Estimated by a model fitted to DFT

[surrogate r²SCAN+rVV10] orthorhombic zinc chloride (010)/cubic lithium fluoride (100) interface: work of separation = 0.32 J/m²
[surrogate r²SCAN+rVV10] P63/mmc BN(0001) on F-43m CdTe(100): work of separation = 0.26 J/m²
[surrogate r²SCAN+rVV10] hexagonal trititanium aluminide (0001)/cubic gallium arsenide (110) interface (remark: this method failed a lab check: work of separation): work of separation = 2.41 J/m²
[surrogate r²SCAN+rVV10] hexagonal thulium(10-10)/monoclinic gadolinium niobate (110) interface (remark: this method failed a lab check: work of separation): work of separation = 2.07 J/m²